At the ML-r2SCAN level, Co4Sc2Ba3B6 (Aea2) shows a formation energy of -0.25 eV per atom.
At the ML-r2SCAN level, Ca4Al6Se12Te (P-43n) shows a formation energy of -1.43 eV per atom.